formula  space group  functional  estimated energy band gap [eV]
CdCON2H4F2  P-1  ML-HSE  5.63
HgCl  P63/mmc  ML-HSE06+D3  2.78
Rb2Y2NpSe6  C2/m  ML-HSE  2.55
AlSiPO6  P312  ML-DD-RSH-CAM with spin-orbit coupling  9.44
SrMgRh  Pnma  ML-HSE  0.00
Ru4Si3  Pnma  ML-HSE  0.00
NaSbP2O8  P-3  ML-HSE  4.98
MoO2Cl2  R32  ML-HSE  3.46
Cu2BaSe2  I4/mmm  ML-HSE  1.34
Mg2AuGa  P21/m  ML-HSE  0.00
AlO2H  P-4m2  ML-HSE  7.35
ZnScP4  P21/c  ML-HSE  0.23
CrNi2Se6  C2/m  ML-HSE  0.00
Ge2N3H  R3  ML-HSE  4.26
Ta4WS8  P63/mmc  ML-HSE  0.00
GdCsTe4  P4/nbm  ML-HSE  0.79
FeRu2Ba2F12  P1  ML-HSE  1.89
IrTi7O16  P1  ML-HSE  1.67
BGaTe2  I4/mcm  ML-HSE  0.06
SnMgCa2SrTe5  R3  ML-DD-RSH-CAM  2.09
HfAu2TeSeS  C2/m  ML-HSE  0.56
AlW2B2  I-4m2  ML-HSE  0.00
AgBa  Cmcm  ML-HSE06+D3  0.00
VYSn  F-43m  ML-HSE  0.00